Ni4B2O7 [P21/c] by ML-r²SCAN -> electron effective mass 14.2 electron masses
Y3Al5O12 (yttrium aluminum garnet) [No. 230] by ML-r2SCAN, without spin-orbit coupling, over all directions -> electron effective mass 1.02 electron masses